Surrogate-model predictions for possibly hypothetical materials (not first-principles results):

At the ML-r²SCAN with HSE06 band edges level, Sr on Ba's site in BaHfSi3O9 (P-6c2) (in the growth that favours it most) (remark: further charges may be stable) shows a defect formation energy at the valence band maximum (q = +1) of -0.30 eV.
At the ML-r²SCAN with HSE06 band edges level, a Pt antisite on the Bi site in Bi₁₂PtO₂₀ (I23) (in the growth limit that most favours this defect) (remark: further charges may be stable) shows a defect formation energy at the valence band maximum (q = +1) of 0.94 eV.
At the ML-r²SCAN with HSE06 band edges level, S incorporated on the P sublattice in InAl₂P₃ (Cc) (in the growth limit that most favours this defect) (remark: further charges may be stable) shows a defect formation energy at the valence band maximum (q = +1) of -0.83 eV.
According to ML-r²SCAN with HSE06 band edges, Al incorporated on the Ge sublattice in Ge₅Si₁₁ (P1) (in the growth limit that most favours this defect) (remark: further charges may be stable) has a defect formation energy at the valence band maximum (q = +1) of 1.62 eV.
According to ML-r²SCAN with HSE06 band edges, an O interstitial in RaAl₂O(BO₃)₂ (R32) (in the growth limit that most favours this defect) (remark: further charges may be stable) has a defect formation energy at the valence band maximum (q = +1) of 1.59 eV.
According to ML-r²SCAN+rVV10 with HSE06 band edges, F incorporated on the Te sublattice in RbCoTe₂ (P3̄m1) (in the growth limit that most favours this defect) (remark: further charges may be stable) has a defect formation energy at the valence band maximum (q = +1) of 1.47 eV.
According to ML-r²SCAN+rVV10 with HSE06 band edges, Pr incorporated on the Bi sublattice in AgBi₂Se₃Br (P2₁/m) (in the growth limit that most favours this defect) (remark: further charges may be stable) has a defect formation energy at the valence band maximum (q = +1) of 0.62 eV.
At the ML-r²SCAN+rVV10 with HSE06 band edges level, a Sb interstitial in InAl₃Sb₄ (P4̄3m) (in the growth limit that most favours this defect) (remark: further charges may be stable) shows a defect formation energy at the valence band maximum (q = +1) of 2.49 eV.
According to ML-r²SCAN with HSE06 band edges, Sm incorporated on the Al sublattice in Al₄B₆O₁₅ (R3) (in the growth limit that most favours this defect) (remark: further charges may be stable) has a defect formation energy at the valence band maximum (q = +1) of 1.33 eV.
At the ML-r²SCAN with HSE06 band edges level, a W antisite on the Sc site in ScWN₃ (C2/c) (in the growth limit that most favours this defect) (remark: further charges may be stable) shows a defect formation energy at the valence band maximum (q = +1) of -0.53 eV.
At the ML-r²SCAN+rVV10 with HSE06 band edges level, interstitial H in MgHg₃S₄ (P4̄3m) (in the growth limit that most favours this defect) (remark: further charges may be stable) shows a defect formation energy at the valence band maximum (q = +1) of -0.04 eV.
At the ML-r²SCAN+rVV10 with HSE06 band edges level, Br incorporated on the S sublattice in Bi₄In₂S₉ (P3̄c1) (in the growth limit that most favours this defect) (remark: further charges may be stable) shows a defect formation energy at the valence band maximum (q = +1) of -0.42 eV.
At the ML-r²SCAN+rVV10 with HSE06 band edges level, F on O's site in BO2 (P21/c) (in the growth that favours it most) (remark: further charges may be stable) shows a defect formation energy at the valence band maximum (q = +1) of -0.33 eV.
According to ML-r²SCAN with HSE06 band edges, Ce incorporated on the In sublattice in Bi₃In₅S₁₂ (C2/m) (in the growth limit that most favours this defect) (remark: further charges may be stable) has a defect formation energy at the valence band maximum (q = +1) of -0.25 eV.
According to ML-r²SCAN with HSE06 band edges, Sr incorporated on the Ba sublattice in BaSiO₃ (barium metasilicate) (R3̄) (in the growth limit that most favours this defect) (remark: further charges may be stable) has a defect formation energy at the valence band maximum (q = +1) of -0.71 eV.
At the ML-r²SCAN with HSE06 band edges level, a S vacancy in Ag₂CdSiTe₂S₂ (C2) (in the growth limit that most favours this defect) (remark: further charges may be stable) shows a defect formation energy at the valence band maximum (q = +1) of 1.40 eV.